Output of a DFT surrogate (not first-principles results):

With ML-r2SCAN+U, we obtain for the neutral Ca vacancy (V$_{\mathrm{Ca}}$) in Ca2 Ga1 O5 Ti1 [Ima2] (Ca-rich) a formation energy of 3.3 eV.